Approximate values from a learned model for materials that may not exist:

According to ML-r²SCAN+rVV10, the (510) surface of monoclinic Hf5N2 in C2/c has a work function Φ of 4.05 eV.